Properties predicted by machine learning:

Ba2CePaO6 (Fm-3m), (1 0 0) surface plane; ML-r²SCAN; surface energy γ: 0.80 J m⁻²